formula  symmetry  functional  electron density of states mass [m_e]
cobaltite (cobalt sulfarsenide)  -  ML-r²SCAN  5.1
barium zinc sulfide (BaZnS2)  P-4m2  ML-r2SCAN+rVV10  0.38
potassium sodium lead selenide (KNaPbSe2)  C2/m  ML-r2SCAN+rVV10  0.57
erbium nickel gallium sulfide (Er3NiGaS7)  P63  ML-r2SCAN+rVV10  6.7
K2 O12 P4 Sc1  P-1  ML-r²SCAN  8.1
Rb2 S4 Te1  Ama2  ML-r²SCAN  1.77
Sr2H10C9S2N4  P-1  ML-r2SCAN+rVV10  4.2
C1 F10 In1 Ta1  P21  ML-r²SCAN  16.4